Estimates from a network trained on simulations for known or invented materials (not simulated directly):

## ScInSe3 in R3c, (11-23) surface
ML-DFT-r2SCAN results
IP: 6.05 eV

## SrAu2O4 in I41/a, Sr on Au's site
ML-DFT-HSE06 results
remark: further charges may be stable
acceptor level (-1/0) above E_v: 0.96 eV

## CaBa2TeO6 in No. 2
ML-r²SCAN, without spin-orbit coupling, over all directions results
effective mass of electrons: 0.52 m_e

## Pt2Cr2Sr in No. 139, Pt and Cr on each other's sites, charge: 0
ML-DFT-r2SCAN results
swap energy ΔE_swap for two nearby atoms: 1.36 eV

## IrSbS in No. 198, neutral S-site vacancy, S-rich
ML-DFT-r2SCAN results
formation enthalpy: 3.82 eV

## CdAg4Dy in No. 216, (110) surface
ML-DFT-r2SCAN results
work function: 4.14 eV

## KGeO5As in No. 64
ML-DFT-r2SCAN results
m_h: 3.5 m_e

## RuCo7Sc8C16 in No. 139, (101) surface
an ML model of the study of adsorption in HSE06+D4 (starting from r²SCAN's structures) results
energy of adsorption of hydrogen from D4-corrected HSE06: -1.10 eV

## spinel MgEr2Se4, Li substituting for Mg, in the growth that favours it most
ML-r²SCAN+rVV10 with HSE06 band edges results
remark: further charges may be stable
formation energy ΔE_f with the Fermi level at the center of the bandgap: 0.24 eV

## Au2SrF8 in No. 14, Au-on-Sr antisite defect
ML-DFT-HSE06 results
remark: further charges may be stable
donor level (0/+1) above E_v: 0.85 eV

## Rh3Hf on a-Al2O3, with 4.5 O/nm² at the interface
ML-DFT-r2SCAN results
remark: a learned potential made the glass; this method failed a lab check
WF_eff: 5.07 eV

## GeInCl6 in No. 5
ML-r²SCAN+U+rVV10 results
effective mass of electrons: 3.4 m_e